# A fitted model's guesses (not calculations)

* Sr₃RuSn₃(20-1) surface (space group #12): ML-r2SCAN work function Φ 2.40 eV
* CaReO₄Cl (space group #12): ML-r2SCAN estimated band-gap energy 3.40 eV
* Mg₃OS₂ (space group #9): ML-DD-r²SCANH with spin-orbit coupling estimated band-gap energy 5.42 eV
* Bi (space group R-3m), dilute Sb solute: ML-r²SCAN+rVV10 impurity solution energy relative to its pure element 0.09 eV